## crystalline NbRh–a-HfO2 interface, with 4.5 interfacial O atoms per nm²
ML-DFT (r2SCAN) results
remark: a learned potential made the glass
unrelaxed work of separation: 3.6 J/m²